Q: What does ML-r2SCAN give for nickel arsenide (P-6m2)?
A: The intrinsic resistivity at 300 K is 14 μΩ cm.